Machine-learning estimates, not calculations

Compound; Space group; Case; Theory; Remark; Result
cubic C; #227; Si interstitial migration, diamond-cubic, q=-1; surrogate DFT-r2SCAN; -; migration barrier 3.66 eV
2H-WS2; #194; substitutional Mo on the W site adjacent to substitutional P on the W site; ML-DFT-HSE06; -; E_b (Mo_W⁰ + P_W⁰ ⇌ (Mo_W–P_W)⁰, energy cost of separating the pair) -0.12 eV
monoclinic HfO2; -; Hf-on-O antisite defect adjacent to an O vacancy; ML-estimated DFT-HSE06; shallow levels aren't counted; trap level E_t − E_v (8+/6+) 1.68 eV
tetragonal ordered In0.5Ga0.5As; #115; diffusion of the F_As-V_As complex, ordered zinc-blende, q=+1; ML-DFT-r2SCAN; -; migration barrier 2.32 eV
w-AlN; -; substitutional Ca on the Al site adjacent to substitutional Sn on the Al site; ML-estimated DFT-HSE06; -; E_b (neutral defects, energy cost of separating the pair) 4.2 eV
alpha-Al2O3; R-3c; vacancy of Al next to interstitial Be; estimated DFT-HSE06; shallow levels aren't counted; trap level E_t − E_v (-/3-) 7.65 eV
cubic ordered Si0.5Ge0.5; #216; Ag interstitial migration, ordered zinc-blende, q=0; surrogate DFT-r2SCAN; -; migration barrier 0.5 eV
tetragonal SrTiO3; I4/mcm; Fe on Ti's site next to In on Sr's site; estimated DFT-HSE06; -; E_b (n-type limit, E_F = E_c, energy cost of separating the pair) 0.06 eV
α-CaF2; -; substitutional C on the F site adjacent to Be in an interstitial position; surrogate DFT-HSE06; -; E_b (C_F²⁻ + Be_i⁰ ⇌ (C_F–Be_i)²⁻, energy cost of separating the pair) 0.64 eV
wurtzite GaN; #186; substitutional W on the Ga site adjacent to Be in an interstitial position; ML-estimated DFT-HSE06; shallow levels aren't counted; trap level E_t − E_v (3+/2+) 1.64 eV
β-Si3N4; P63/m; C on Si's site next to Fe on Si's site; estimated DFT-HSE06; -; E_b (C_Si⁰ + Fe_Si⁰ ⇌ (C_Si–Fe_Si)⁰, energy cost of separating the pair) 0.72 eV
wurtzite BeO; P63mc; interstitial Cl next to interstitial Cu; ML-estimated DFT-HSE06; shallow levels aren't counted; trap level E_t − E_v (3+/2+) 1.93 eV
rhombohedral LiTaO3; #161; Se interstitial migration, rhombohedral, q=0; ML-DFT-r2SCAN; -; migration barrier 0.74 eV
3C-GaP; -; substitutional C on the Ga site adjacent to N in an interstitial position; ML-estimated DFT-HSE06; -; E_b (E_F = E_v + E_g/2, energy cost of separating the pair) 1.96 eV
m-ZrO2; -; substitutional Hf on the Zr site adjacent to substitutional In on the Zr site; estimated DFT-HSE06; -; E_b (neutral defects, energy cost of separating the pair) -0.02 eV
diamond-cubic Ge; -; Li on a lattice site adjacent to S on a lattice site; estimated DFT-HSE06; -; E_b (Li_Ge⁻ + S_Ge⁰ ⇌ (Li_Ge–S_Ge)⁻, energy cost of separating the pair) 2.37 eV
α-quartz SiO2; P3221; Mg on Si's site next to interstitial Na; ML-DFT-HSE06; -; E_b (E_F = E_v + E_g/2, energy cost of separating the pair) 2.6 eV
tetragonal rutile SnO2; -; Fe in an interstitial position adjacent to vanadium in an interstitial position; surrogate DFT-HSE06; shallow levels aren't counted; trap level E_t − E_v (2+/+) 2.26 eV
zinc-blende ZnSe; F-43m; interstitial F next to interstitial O; estimated DFT-HSE06; -; E_b (neutral defects, energy cost of separating the pair) 0.61 eV
cubic TiN; #225; vacancy-mediated vanadium diffusion on the N sublattice, rock-salt; ML-DFT-r2SCAN; -; migration barrier 3.67 eV
monoclinic InGaZnO4; #10; substitutional W on the Ga site adjacent to H in an interstitial position, ordered mixed crystal; ML-DFT-HSE06; -; E_b (W_Ga⁺ + H_i⁺ ⇌ (W_Ga–H_i)²⁺, energy cost of separating the pair) -0.19 eV
cuprite Cu2O; -; substitutional Si on the Cu site adjacent to substitutional Zr on the Cu site; estimated DFT-HSE06; -; E_b (neutral defects, energy cost of separating the pair) 0.9 eV
4H-SiC; #186; substitutional Cl on the C site adjacent to substitutional S on the C site; surrogate DFT-HSE06; -; E_b (E_F = E_v + E_g/2, energy cost of separating the pair) -1.38 eV
zinc-blende InP; -; substitutional Hf on the In site adjacent to substitutional Sc on the In site; ML-predicted DFT-HSE06; -; E_b (neutral defects, energy cost of separating the pair) 0 eV